Estimates only: a machine-learned model predicted what each named method would give, and no value below is a calculation or measurement. Some random noise has been added.

If you need the binding energy (positive if they attract) (between neutral defects) for the O_i–Ag_Si pair in zinc blende Si0.5Ge0.5 (F-43m, ordered alloy), surrogate DFT-HSE06 gives 1.10 eV.
For the relaxed work of adhesion for Pd (001) deposited over titanium at 6.3 atoms per nm² on BaO-terminated BaTiO3 (001) (remark: this method failed a lab check: a work of adhesion's change between two substrates), the surrogate r²SCAN+rVV10 value is 1.4 J m-2.
The surrogate DFT-HSE06 result for the trap binding energy (last interstitial only, all species neutral, positive if trapped) of an interstitial niobium atom bound to a vacancy decorated with three Se on adjacent substitutional sites in α-Ge is about 2.0 eV.
The surrogate DFT-HSE06 prediction for the E_bind for neutral defects (positive if bound) of C on Ge's site next to interstitial vanadium in diamond-cubic Ge (Fd-3m) is 1.52 eV.
